Estimated by a model fitted to DFT

Task: estimate the ML-r2SCAN+rVV10 result for a TiSi2 (001) [Cmcm]/LiOH (001) junction (remark: this method failed a lab check: work of separation).
Answer: W_sep 0.4 J/m²

Q: What does ML-r2SCAN+rVV10 give for a ThO2 (111)/K2S (111) junction?
A: The W_sep is 0.2 J/m².

Q: What does ML-r2SCAN+rVV10 give for a Bi4Se3 (0001)/RbHoSe2 (0001) junction (remark: this method failed a lab check: work of separation)?
A: The W_sep is 0.3 J/m².

Task: estimate the ML-r2SCAN+rVV10 result for a MoB2 (10-14)/Ag2F (10-10) junction.
Answer: W_sep 1.9 J/m²

Q: What does ML-r2SCAN+rVV10 give for a Gd2BiO2 (103)/Ti4O5 (100) junction?
A: The W_sep is 1.8 J/m².

Q: What does ML-r2SCAN+rVV10 give for a PtCoO2 (01-12)/V2GaC (0001) junction?
A: The W_sep is 4.7 J/m².

Q: What does ML-r2SCAN+rVV10 give for a Be (10-10)/SrO (100) junction (remark: this method failed a lab check: work of separation)?
A: The W_sep is 1.6 J/m².

Task: estimate the ML-r2SCAN+rVV10 result for Pca21 HfO2(110) on P-4m2 AlGaAs2(100) [zincblende (110)].
Answer: W_sep 1.3 J/m²

Task: estimate the ML-r2SCAN+rVV10 result for a cubic TaN (100)/CaTi2O4 (001) junction.
Answer: W_sep 2.1 J/m²

Q: What does ML-r2SCAN+rVV10 give for a MgCu2 (111)/hexagonal BN (0001) junction (remark: this method failed a lab check: work of separation)?
A: The W_sep is 0.6 J/m².

Task: estimate the ML-r2SCAN+rVV10 result for a Sn (101)/Rh (110) junction.
Answer: W_sep 3.9 J/m²

Q: What does ML-r2SCAN+rVV10 give for a LuS (100)/YCuS2 (100) junction (remark: this method failed a lab check: work of separation)?
A: The W_sep is 1 J/m².